La3AsO3 in C2/m, #12, (131) facet
functional: ML-r2SCAN
surface energy γ: 0.70 J/m²

3C-SiC(110)–Ho interface
functional: ML-r2SCAN
interfacial energy per unit area (γ_int): 0.80 J/m²